A fitted model's guesses for possibly hypothetical materials

crystal  method  remark  result
LaBi(100) contact to cubic ZrO$_2$(111)  ML-r²SCAN+rVV10 with HSE06 band edges  this method failed a lab check  electron barrier 0.72 eV
Ge$_6$Te$_{48}$S$_{46}$ glass  ML-r²SCAN with HSE06's shift  a learned potential made the glass; this method failed a lab check  predicted Tauc gap 0.76 eV